Calculated results with some random noise added

approximate HSE06 run on β-Si3N4, B on Si's site next to P on Si's site finished: neutral complex dissociation energy = 4.47 eV
approximate HSE06 run on wurtzite AlN, Zr at a site normally held by Al as a nearest neighbour of substitutional Ge on the Al site finished: fixed-charge binding energy (q = +2) = -0.41 eV
approximate HSE06 run on zinc-blende InP, Zn on the In sublattice directly beside Cd on the In sublattice (remark: the host may rearrange around Cd_In–Zn_In(0)) finished: neutral complex dissociation energy = 0.16 eV
approximate HSE06 run on HfZrO4 [Pc], C at an O site next to Y on the Hf site, an ordered alloy (remark: the host may rearrange around C_O–Y_Hf(+3); the host may rearrange around C_O(+4)) finished: reaction energy gain for C_O(+4) + Y_Hf(-1) → C_O–Y_Hf(+3) = 0.55 eV
approximate HSE06 run on monoclinic HfO2 [P21/c], N_O-Cu_i pair finished: binding energy (positive if they attract) (N_O(-1) + Cu_i(+1) → N_O–Cu_i(0)) = 1.06 eV
approximate HSE06 run on β-Ga2O3, Al_Ga-F_O complex finished: reaction energy gain for Al_Ga(0) + F_O(+1) → Al_Ga–F_O(+1) = 0.05 eV
approximate HSE06 run on rutile GeO2 [P42/mnm], F at a site normally held by O directly beside one N atom in place of a host O atom finished: binding energy (positive if they attract) (between neutral defects) = 2.14 eV
approximate HSE06 run on cubic Sc2O3 [Ia-3], complex of silicon at a scandium site and the scandium vacancy finished: binding energy (positive if they attract) (between neutral defects) = 4.41 eV
approximate HSE06 run on zinc-blende GaAs [F-43m], B_Ga substitution paired with a H_i interstitial finished: binding energy of the pair in charge state -1 = 1.04 eV
approximate HSE06 run on wurtzite GaN, first-neighbour pair formed by As at a site normally held by N and substitutional P on the N site finished: neutral-state association energy = 0.13 eV
approximate HSE06 run on monoclinic ZrO2 [P21/c], single C atom replacing O immediately neighbouring the C_O substitutional defect (remark: a level of C_O–C_O may be missing) finished: binding energy of the pair in charge state +4 = 5.15 eV
approximate HSE06 run on alpha-quartz SiO2 [P3221], nearest-neighbor pair of interstitial fluorine and a C_O substitution (remark: C_O–F_i(+3) can rearrange into a lower defect; C_O–F_i(+3) may not be converged; C_O–F_i can rearrange into a lower defect; the host may rearrange around C_O–F_i(+3); F_i(+1) can rearrange into a lower defect; F_i can rearrange into a lower defect) finished: complex binding energy, C_O(+2) + F_i(+1) → C_O–F_i(+3) = 4.56 eV
approximate HSE06 run on diamond cubic Si [Fd-3m], nearest-neighbor pair of a Si_i interstitial and antimony in place of one silicon atom finished: reaction energy gain for Sb_Si(+1) + Si_i(+1) → Sb_Si–Si_i(+2) = -0.26 eV
approximate HSE06 run on α-Al2O3, N-on-O substitution paired with an interstitial H atom at nearest-neighbour distance finished: binding energy (positive if they attract) (between neutral defects) = 5.15 eV
approximate HSE06 run on bulk hexagonal BN, substitutional B on the N sublattice paired with a H interstitial (remark: B_N(+1) may not be converged) finished: binding energy (Fermi level at the valence band's top) = -0.42 eV
approximate HSE06 run on 4H-SiC, S-on-C substitution and an interstitial F atom side by side finished: fixed-charge binding energy (q = +1) = 1.49 eV
approximate HSE06 run on HfSiO4 [I41/amd], B_Si-N_O pair finished: binding energy associated with B_Si(-1) + N_O(0) → B_Si–N_O(-1) = 0.12 eV
approximate HSE06 run on hexagonal La2O3 [P-3m1], N at an O site paired with a missing O atom (remark: a level of v_O(-1) may be missing; a level of N_O–v_O may be missing) finished: energy gain upon N_O(-1) + v_O(-1) → N_O–v_O(-2) = 0 eV
approximate HSE06 run on rhombohedral LaAlO3 [R-3c], vacancy on the La sublattice paired with one Sr atom in place of a host La atom at nearest-neighbour distance finished: binding energy (positive if they attract) (Sr_La(-1) + v_La(-2) → Sr_La–v_La(-3)) = -0.13 eV
approximate HSE06 run on wurtzite ZnO [P63mc], single Ga atom replacing Zn as a nearest neighbour of S on the O sublattice finished: E_B (neutral) = -0.08 eV
approximate HSE06 run on crystalline InGaZnO4, with Ga and Zn ordered in rows, substitutional Sn on the Ga site directly beside the F interstitial (remark: F_i can rearrange into a lower defect) finished: binding energy for E_F pinned at the valence band's top = 0.18 eV
approximate HSE06 run on diamond, Al on C's site next to S on C's site finished: binding energy (positive if they attract) (Al_C(-1) + S_C(+1) → Al_C–S_C(0)) = 1.1 eV
approximate HSE06 run on zinc-blende CdTe, Na_Cd-P_Te complex (remark: the host may rearrange around Na_Cd–P_Te(0); a lower state of Na_Cd–P_Te(0) may be missing; the host may rearrange around P_Te(+1)) finished: binding energy of the pair in charge state 0 = 0.79 eV
approximate HSE06 run on MgO [Fm-3m], Al_Mg-Ti_Mg complex finished: binding energy evaluated at the valence band's top = -0.68 eV